Learned estimates of DFT results for known or invented materials (not simulated directly)

At the ML-r²SCAN+U level, the neutral v_O defect in Li3TaO4 (lithium orthotantalate) [I4/mmm] shows a net moment change per monovacancy (ΔM_vac) of 0.005 Bohr magnetons.
At the ML-r²SCAN level, the neutral v_Sb defect in SrNiSb [Pnma] shows a net moment change per monovacancy (ΔM_vac) of 0.003 Bohr magnetons.
According to ML-r²SCAN, the neutral v_Ca defect in SrPdCa6 [P4/mmm] has a net moment change per monovacancy (ΔM_vac) of 0.013 Bohr magnetons.
At the ML-r²SCAN level, the neutral v_Ga defect in Sr3Sc6Ga4Po4 [Im-3m] shows a net moment change per monovacancy (ΔM_vac) of 0.019 Bohr magnetons.
At the ML-r²SCAN+rVV10 level, the neutral v_Pt defect in Pr2PtSe [Cmcm] (remark: 4f moments left out) shows a net moment change per monovacancy (ΔM_vac) of 0.001 Bohr magnetons.
According to ML-r²SCAN, the neutral v_Ca defect in WCaPt [Pnma] has a net moment change per monovacancy (ΔM_vac) of 0.003 Bohr magnetons.
At the ML-r²SCAN+rVV10 level, the neutral v_N defect in KSrHfTaN4 [P4/nmm] shows a net moment change per monovacancy (ΔM_vac) of 0.012 Bohr magnetons.
According to ML-r²SCAN+rVV10, the neutral v_Se defect in Zn2Ga2Se5 [P-3m1] has a net moment change per monovacancy (ΔM_vac) of -0.002 Bohr magnetons.